Estimated by a model fitted to DFT

Within ML-HSE, the complex formed by a substitutional Ti impurity at the Ga site and interstitial vanadium in GaSb (remark: shallow levels aren't counted) is found to have a transition level above valence band (+2/+1) of 0.34 eV.
Within ML-predicted HSE06, a complex of potassium on the aluminum site and yttrium replacing an aluminum atom in α-Al2O3 (remark: shallow levels aren't counted) is found to have a thermodynamic charge transition level (+3/+2) from the valence band of 0.09 eV.
The 1NN complex of the Si_Ti substitutional defect with substitutional I on the O site in rutile TiO2 was studied in estimated HSE06, where its reaction energy gain for I_O(+1) + Si_Ti(0) → I_O–Si_Ti(+1) equals 0.35 eV.
Within ML-predicted HSE06, the As_O substitutional defect adjacent to Hf substituting for In in bixbyite In2O3 (Ia-3) is found to have a binding energy of the +6 complex of -1.52 eV.
The Re_In-Cr_i pair in crystalline InGaZnO4, with Ga and Zn ordered in rows was studied in ML-estimated HSE06 (remark: shallow levels aren't counted), where its +3/+2 charge-state transition energy above the VBM equals 1.57 eV.
Within ML-predicted r2SCAN, Cu migration by the vacancy mechanism in HfO2 (Pca21) (polar orthorhombic, on Hf's site, paired with a vacancy of Hf, charge -6) is found to have a long-range migration barrier of 2.28 eV.
Within surrogate HSE06, the S_C-Na_i pair in 3C-SiC (remark: shallow levels aren't counted) is found to have a transition level above valence band (+3/+1) of 1.93 eV.
Within ML-predicted HSE06, a nearest-neighbor pair of a N atom occupying an O site and a Hf_Si substitution in ZrSiO4 (I41/amd) (remark: shallow levels aren't counted) is found to have a thermodynamic +1/0 level above the valence band of 1.88 eV.
Within estimated HSE06, the P_In substitutional defect and Sb substituting for In on neighbouring sites in zinc-blende InP (remark: shallow levels aren't counted) is found to have a ε(+3/+2) above the valence band maximum of 0.27 eV.
Ta on the Zn sublattice and an extra K atom between lattice sites side by side in zinc-blende ZnTe was studied in ML-predicted HSE06 (remark: shallow levels aren't counted), where its distance of the +1/0 level below the conduction band equals 0.71 eV.
Within estimated HSE06, In on B's site next to Si on B's site in bulk hexagonal BN is found to have a pair binding energy for a Fermi level at mid-gap of 0.25 eV.
Within ML-predicted r2SCAN, nitrogen migration by the interstitial mechanism in SnO2 (P42/mnm) (rutile, charge -1) is found to have a migration barrier of 1.52 eV.
The 1NN complex of Be at a site normally held by Si with Nb occupying one Si site in α-quartz SiO2 was studied in estimated HSE06, where its energy gain upon Be_Si(-2) + Nb_Si(+1) → Be_Si–Nb_Si(-1) equals 2.72 eV.
Within surrogate HSE06, the Cl_O-In_Zr complex in monoclinic ZrO2 (remark: shallow levels aren't counted) is found to have a +4/+2 charge-state transition energy above the VBM of 0.44 eV.
An extra H atom between lattice sites and a single Zn atom replacing O on neighbouring sites in wurtzite ZnO was studied in ML-estimated HSE06, where its charge-conserving binding energy for Zn_O(+2) + H_i(+1) → Zn_O–H_i(+3) equals -0.68 eV.
Within ML-estimated HSE06, the Be_Zr-Ti_Zr complex in Hf0.5Zr0.5O2 in hafnia's polar orthorhombic form, with Hf and Zr in alternate (001) planes (remark: shallow levels aren't counted) is found to have a position of the -1/-2 level above the VBM of 1.37 eV.